Formula & Functional & Remark & n-type barrier height [eV] \\
\hline
Pt$_{5}$Ga$_{3}$ on top of AlGaN$_{2}$(0001) & ML-r2SCAN with HSE06 band edges & this method failed a lab check & 2.1 \\
ScSb on top of c-BN(110) & ML-r2SCAN with HSE06 band edges & this method failed a lab check & 2.8 \\
SrVO$_{3}$ on top of c-BN(001) & ML-r2SCAN with HSE06 band edges & this method failed a lab check & 4.2 \\
Ni4B3 on ZnO(0001) & ML-r2SCAN with HSE06 band edges & this method failed a lab check & -0.3 \\
In on top of β-Ga$_{2}$O$_{3}$(010) & ML-r2SCAN with HSE06 band edges & this method failed a lab check & 0.8 \\
Zr$_{2}$Rh on top of GaP(100) & ML-r2SCAN with HSE06 band edges & this method failed a lab check & 1.0 \\
YRh$_{2}$ on top of CdS(0001) & ML-r2SCAN with HSE06 band edges & this method failed a lab check & -0.4 \\
NiSi on top of 3C-SiC(100) & ML-r2SCAN with HSE06 band edges & this method failed a lab check & 0.5 \\